compound, space group, method, cohesive energy with SOC [eV/atom]
orthorhombic Ag5Pd6Ca, Immm, ML-r2SCAN, 3.66
tetragonal CuPtIn2, P4/mmm, ML-r2SCAN, 3.62
tetragonal PdTi2Hf2, I4/mmm, ML-r2SCAN, 5.40
orthorhombic AuIrNiTi, Pmmm, ML-r2SCAN, 5.34
tetragonal AlFe2Er2, I4/m, ML-r2SCAN, 4.37
monoclinic MgPd2Sc2, C2/c, ML-r2SCAN, 4.28
triclinic K3VO2C4N4, P-1, ML-r2SCAN, 5.22
orthorhombic SnCa2Cl8, Pbca, ML-r2SCAN+rVV10, 3.66
HoCuPb, P63mc, ML-r2SCAN, 3.87
tetragonal Ag3Cu11Cr6Nb2, P4/mmm, ML-r2SCAN, 3.79
monoclinic ZrIn2F6, C2/m, ML-r2SCAN+rVV10, 4.83
TaRhPtZn, I-4m2, ML-r2SCAN, 5.54
TaGdCa2O6 double perovskite, -, ML-r2SCAN, 6.68
triclinic CrAsSe4, P-1, ML-r2SCAN+rVV10, 3.19
rhombohedral ZnIr2MgSc4, R-3m, ML-r2SCAN, 4.68
ReNiPdSn, F-43m, ML-r2SCAN, 4.61
LaAl5Au6, Cmmm, ML-r2SCAN, 4.16
monoclinic barium hexafluoroiridate(IV) (BaIrF6), Cc, ML-r2SCAN, 4.46
triclinic C4H14Cl4As2Pb, P-1, ML-r2SCAN+rVV10, 3.42
monoclinic Y6SbTe5, C2/m, ML-r2SCAN+rVV10, 4.86
trigonal Au2AgPt3, P-3m1, ML-r2SCAN, 4.26
tetragonal Pd4MgCa3, P4/mmm, ML-r2SCAN, 3.70
orthorhombic Sn3In2Ca3, Cmcm, ML-r2SCAN, 3.04
monoclinic NaAsTeSe, Cm, ML-r2SCAN+rVV10, 2.76
YIn2Te, Cmcm, ML-r2SCAN+rVV10, 3.65
tetragonal BiZn2Zr5, I4/mcm, ML-r2SCAN, 4.32
monoclinic MoAuMg2Sc, Pm, ML-r2SCAN, 3.57
tetragonal PbAg2Te3, P42/m, ML-r2SCAN+rVV10, 2.57
PtGa2I8, C2/m, ML-r2SCAN+rVV10, 2.30
orthorhombic PtRuWV, Pmmm, ML-r2SCAN, 6.14
Sr3Ag8Bi, R3m, ML-r2SCAN, 2.80
tetragonal Zr16ZnGa4Sb8Au3, I-4m2, ML-r2SCAN, 4.90